Surrogate-model predictions

| formula | symmetry | case | theory | remark | result |
|---|---|---|---|---|---|
| wurtzite GaN | P63mc | Nb on Ga's site next to Sr on Ga's site | ML-predicted HSE06 hybrid DFT | shallow levels aren't counted | transition level below conduction band (+1/0) 0.59 eV |
| wurtzite BeO | P63mc | Ga on Be's site next to P on O's site | surrogate HSE06 hybrid DFT | shallow levels aren't counted | transition level below conduction band (+2/+1) 7.42 eV |
| monoclinic HfO2 | P21/c | I on O's site next to W on Hf's site | estimated HSE06 hybrid DFT | shallow levels aren't counted | transition level below conduction band (+5/+3) 5.04 eV |
| c-In2O3 | - | Al–Ag defect pair (Al_In–Ag_In) | surrogate HSE06 hybrid DFT | shallow levels aren't counted | transition level below conduction band (+1/0) 1.97 eV |
| diamond cubic Si | Fd-3m, #227 | Cr–O defect pair (Cr_i–O_Si) | ML-estimated HSE06 hybrid DFT | shallow levels aren't counted | transition level below conduction band (+1/0) 0.81 eV |
| C | Fd-3m, #227 | Sr–As defect pair (Sr_C–As_C) | ML-HSE06 hybrid DFT | shallow levels aren't counted | transition level below conduction band (0/-1) 2.15 eV |
| wurtzite AlN | - | Ni–Ge defect pair (Ni_Al–Ge_Al) | ML-HSE06 hybrid DFT | shallow levels aren't counted | transition level below conduction band (0/-1) 1.1 eV |
| sinoite (Si2N2O) | - | vacancy–O defect pair (Va_O–O_N) | estimated HSE06 hybrid DFT | shallow levels aren't counted | transition level below conduction band (+3/+1) 6.07 eV |
| 4H-SiC | - | O–F defect pair (O_Si–F_C) | ML-estimated HSE06 hybrid DFT | shallow levels aren't counted | transition level below conduction band (+1/0) 0.86 eV |
| ZrSiO4 | I41/amd, #141 | Sc–Sb defect pair (Sc_Si–Sb_Si) | estimated HSE06 hybrid DFT | shallow levels aren't counted | transition level below conduction band (+2/+1) 6.36 eV |
| theta-Al2O3 | - | Si–P defect pair (Si_O–P_O) | surrogate HSE06 hybrid DFT | shallow levels aren't counted | transition level below conduction band (+1/0) 3.01 eV |
| beta-Si3N4 | P63/m, #176 | H–Zr defect pair (H_i–Zr_Si) | ML-estimated HSE06 hybrid DFT | shallow levels aren't counted | transition level below conduction band (-2/-3) 0.24 eV |
| wurtzite ZnO | - | Si–Fe defect pair (Si_Zn–Fe_Zn) | ML-HSE06 hybrid DFT | shallow levels aren't counted | transition level below conduction band (+3/+2) 1.71 eV |
| baddeleyite (ZrO2) | - | N–Ca defect pair (N_i–Ca_Zr) | ML-HSE06 hybrid DFT | shallow levels aren't counted | transition level below conduction band (+1/0) 3.67 eV |
| rhombohedral LaAlO3 | R-3c | Be on Al's site next to S on O's site | estimated HSE06 hybrid DFT | shallow levels aren't counted | transition level below conduction band (+1/-1) 3.41 eV |
| zinc-blende GaAs | - | O–W defect pair (O_i–W_Ga) | surrogate HSE06 hybrid DFT | shallow levels aren't counted | transition level below conduction band (0/-1) 0.07 eV |
| 3C-GaP | - | gallium divacancy (Va_Ga–Va_Ga) | ML-estimated HSE06 hybrid DFT | shallow levels aren't counted | transition level below conduction band (-1/-2) 1.36 eV |
| zinc-blende CdTe | F-43m | interstitial Cr next to interstitial Na | estimated HSE06 hybrid DFT | shallow levels aren't counted | transition level below conduction band (+3/+2) 1.45 eV |
| zinc-blende AlAs | F-43m, #216 | Al–vacancy defect pair (Al_i–Va_As) | ML-HSE06 hybrid DFT | shallow levels aren't counted | transition level below conduction band (+2/+1) 0.95 eV |
| zinc-blende SiGe | - | vanadium interstitial defect neighboring substitutional Sb on the Si site, ordered alloy structure | ML-HSE06 hybrid DFT | shallow levels aren't counted | transition level below conduction band (+2/+1) 0.53 eV |
| zircon-type HfSiO4 | - | Cl–Y defect pair (Cl_i–Y_Hf) | surrogate HSE06 hybrid DFT | shallow levels aren't counted | transition level below conduction band (0/-1) 3.55 eV |
| zinc-blende InP | - | Li–vacancy defect pair (Li_i–Va_P) | surrogate HSE06 hybrid DFT | shallow levels aren't counted | transition level below conduction band (+2/0) 0.56 eV |
| alpha-quartz SiO2 | - | B–As defect pair (B_Si–As_Si) | surrogate HSE06 hybrid DFT | shallow levels aren't counted | transition level below conduction band (0/-2) 2.38 eV |
| β-Ga2O3 | - | Fe–Cd defect pair (Fe_i–Cd_Ga) | ML-HSE06 hybrid DFT | shallow levels aren't counted | transition level below conduction band (0/-1) 0.08 eV |
| h-BN | - | Nb–Ag defect pair (Nb_B–Ag_B) | ML-HSE06 hybrid DFT | shallow levels aren't counted | transition level below conduction band (-1/-2) 1.24 eV |
| B1 MgO | - | Y–B defect pair (Y_Mg–B_Mg) | estimated HSE06 hybrid DFT | shallow levels aren't counted | transition level below conduction band (+1/0) 1.06 eV |
| InGaZnO4 | P2/m, #10 | vacancy–Fe defect pair (Va_O–Fe_Zn), ordered alloy structure | surrogate HSE06 hybrid DFT | shallow levels aren't counted | transition level below conduction band (+3/+2) 1.84 eV |